{"formula": "monoclinic ZnCr2F8 (zinc chromium fluoride)", "sg": "P21/c", "xc": "ML-r²SCAN", "e⁻ polaron binding energy [meV]": 262}